Estimated by a model fitted to DFT

Task: estimate the ML-predicted r²SCAN result for diffusion of the N_O-V_O complex in bixbyite In2O3 (+3 charge state).
Answer: migration barrier 1.51 eV

Task: estimate the ML-predicted HSE result for Ta migration by the interstitial mechanism in SiC in F-43m (3C, charge +3).
Answer: migration barrier 2.1 eV